* glassy 45.5Ta2O5–37.4ZrO2–17.1Al2O3 (mol%): ML-r2SCAN+rVV10 (remark: a learned potential made the glass) mean bond length 1.98 Å
* amorphous B58Si35K7 oxide: ML-r2SCAN+rVV10 (remark: a learned potential made the glass) mean bond length 1.68 Å